ML estimates for possibly hypothetical materials.

Within ML-DFT (r2SCAN), tetragonal Si5GaBi [P4/mmm, no. 123] is found to have a plasma frequency of 5.79 eV.